Read every value below as a machine-learned estimate of what the stated method would give, not as a calculation or measurement. Some random noise has been added.

The attachment energy (one extra neutral interstitial joining a neutral cluster, positive if bound) obtained with estimated HSE06 for interstitial O trapped by the vacancy-dopant cluster Sb2V in germanium is 1.6 eV.
The estimated r2SCAN+rVV10 prediction for the work of separation (relaxed, with the impurity staying on whichever surface gives the lower energy) of the In(101)/C54-type TiSi2(010) boundary decorated with Mg impurities at 3.7e14 cm⁻² (remark: this method has passed no lab check, and failed one on pairs that react) is 1.4 J/m2.
Estimated relaxed interfacial work of separation for the Ir(111)/Ru-ended caesium chloride-type RuSi(111) stack with 2.3e14 F atoms per square centimetre between the layers (remark: not checked against measurements) (estimated r2SCAN): about 2.5 J/m².
Turning to a defect pair in germanium with Fe substituting for Ge next to Mn substituting for Ge, the estimated HSE06 neutral-state binding energy amounts to 1.6 eV.
What does estimated r2SCAN+rVV10 give for the relaxed interfacial work of separation of Zn(0001) bonded to CrB-type NbB(111) with 13.4 atoms of Al per square nanometre in between (remark: this method has passed no lab check, and failed one on pairs that react)? about 1.6 J/m2.
[estimated r2SCAN+rVV10] The work of separation for the Ag(111)/B-ended aluminium diboride-type TiB2(0001) interface with 3.6 atoms/nm² of S (remark: this method has passed no lab check, and failed one on pairs that react) is 1.7 J/m².
Estimated r2SCAN best-site segregation energy for a single Cu interstitial at the boundary between Si(001) and a film of amorphous Hf2La2O7 (remark: an idealized interface; a learned potential made the glass): about -0.26 eV.
Turning to an interstitial B atom directly beside one O atom in an interstitial position in zinc-blende GaAs, the estimated HSE06 binding energy (cost of moving the two defects far apart, all species neutral) amounts to 2.5 eV.
If you need the neutral-pair binding energy (positive when the pair is more stable than its separate neutral parts) for In at a site normally held by Hf and one Re atom in place of a host Hf atom in adjacent positions in the hafnon, HfSiO4 lattice, estimated HSE06 gives 1.88 eV.
System: a complex of Sr substituting for Ge and Co occupying one Si site at nearest-neighbour separation in SiGe (remark: all defects neutral); functional: estimated HSE06; pair binding energy: 1.81 eV.
The short answer is that the estimated HSE06 total vacancy-dopant binding energy for a monovacancy with four Ga substituted in its first shell in silicon (remark: all defects neutral) is about 5.37 eV.
